Estimates, from a fitted model

For each compound: ML-estimated bandgap [electron volts]; ML-estimated thermal conductivity [W m⁻¹ K⁻¹]; ML-estimated θ_D [kelvins]; ML-estimated polycrystalline Young's modulus [GPa]; ML-estimated energy of formation [eV/atom]
NaCaH6Tl, 3.0, 1.8, 270, 39.9, -0.18
ErTl(PSe₃)₂, 1.8, 0.8, 160, 32.2, -0.73
OsSi₄, 0.58, 14, 500, 251, -0.27
Ba₀.₈Eu₀.₂HgS₂, 2.0, 0.51, 180, 48.7, -1.38
Ca₀.₂₅Sn₀.₇₅Te, 0.47, 1.3, 200, 57, -0.63
GeS₁.₈Te₀.₂, 2.7, 2.2, 210, 30.5, -0.41
BaBiBO4, 3.5, 1.5, 270, 71, -2.40
NaO₅P₂, 7.0, 2.4, 410, 54, -2.42
Cs₁.₉₇Rb₀.₀₃IrI₆, 1.4, 0.57, 96, 15.3, -0.91
BaAg₂SiSe₄ (P3₂21, #154), 1.9, 0.45, 180, 41.7, -0.90
Sc4HgBi2S10, 1.4, 1.0, 260, 74, -1.36
CuCrCl2Se6, 1.0, 1.0, 190, 31.8, -0.45
SrTe4Fe2, 0.15, 1.4, 170, 36.4, -0.62
Nb₀.₉₅Ta₀.₀₅SnIr, 1.0, 7.7, 310, 198, -0.55
Ti₀.₇Ge₀.₃O₂, 3.1, 5.5, 720, 275, -2.86
BiTeBr₀.₂₅Cl₀.₇₅, 0.67, 0.64, 150, 29.9, -0.54
Sb₂TeO₆ (P-1, #2), 3.3, 2.4, 300, 89, -1.38
CdHgTe2, 0.38, 1.3, 140, 38.0, -0.32
Ge₀.₂Sn₀.₈Se, 0.9, 0.8, 190, 41.3, -0.41
K₃SI, 3.1, 1.2, 180, 21.3, -1.43
As2Se2.55O0.45, 1.8, 1.0, 180, 30.2, -0.25
Cs₀.₃Rb₀.₇SnI₃ (Pnma, #62), 1.7, 0.28, 110, 17.9, -0.99
NaTiPO₅, 3.5, 3.2, 590, 142, -2.83
KAgTe, 1.5, 1.0, 170, 35.8, -0.70